crystal & space group & theory & shear modulus [GPa] \\
\hline
NiZnLa2S6 & P-1 & ML-r²SCAN+rVV10 & 29.4 \\
Er2NpO6 & P42/mnm & ML-r²SCAN+U & 65 \\
InAuMgSe3 & P1 & ML-r²SCAN+rVV10 & 11.1 \\
Ge2SeS2 & Cc & ML-r²SCAN+rVV10 & 6.7 \\
Hf11BN8 & Pm & ML-r2SCAN & 148 \\
ThTaN3 & Cmcm & ML-r2SCAN & 123 \\
PtAuSc2 & C2/m & ML-r2SCAN & 37.3 \\
Bi2WO6 & Fmm2 & ML-r²SCAN+U & 45.9 \\
HfNiCuSe4 & Imma & ML-r2SCAN & 26.9 \\
Ti6InRhN3 & P-421m & ML-r2SCAN & 93 \\
NiCo6ZnP10O33 & P212121 & ML-r²SCAN+U & 48.1 \\
AuRhBaSb2 & P4/nmm & ML-r²SCAN+rVV10 & 32.6 \\